Source of all values: a machine-learned model estimating the named method's output, not calculations or measurements. Some random noise has been added.

In the case of Ir (001) on rock salt-structured TiN (001) with 5.0 atoms of titanium per square nanometre between them (remark: not checked against measurements), the work of separation from ML-DFT (r2SCAN) is 2.0 J/m².
[ML-hybrid DFT (HSE06)] The binding energy (drop in energy from two distant neutral defects to one neutral pair) for the 1NN complex of niobium at a site normally held by Mo with antimony substituting for Mo in single-layer MoSe2 is about 0.44 eV.
We report the ML-hybrid DFT (HSE06) complex binding energy (neutral defects, positive if bound) for the Co$_{Ga}$-Ni$_{i}$ associate in AsGa as 1.0 eV.
ML-hybrid DFT (HSE06) binding energy (neutral pair from neutral constituents, energy released on pairing) for a substitutional Bi impurity at the N site paired with a substitutional Te impurity at the N site in β-Si₃N₄: about 0.5 eV.
Within the ML-hybrid DFT (HSE06) approximation, the binding energy of the complex (neutral defects, energy released on pairing) for Wᵢ–Oᵢ in zinc-blende boron monoarsenide takes the value about 0.87 eV.
With the ML-DFT (r2SCAN) functional, the dopant segregation energy (best interface site relative to the semiconductor interior, negative if the interface is preferred) for an interface between Rh2Ge and Si (001) containing an interstitial molybdenum atom (remark: an idealized interface) works out to about -2.4 eV.
Method: ML-hybrid DFT (HSE06); property: binding energy of the complex (neutral defects, positive if bound); structure: Ru on Ge's site next to Y on Si's site in zinc-blende SiGe (F-43m, an ordered alloy); value: 1.7 eV.
Based on ML-DFT (r2SCAN), the dopant segregation energy for sulfur at a site normally held by Si at the boundary between Si (001) and a film of V3Ge (remark: an idealized interface) is estimated at about -2.0 eV.
The predicted neutral-state binding energy for single-layer MoTe2 containing ruthenium substituting for Te and the W_Te substitutional defect as nearest neighbours, using ML-hybrid DFT (HSE06), is about 0.89 eV.
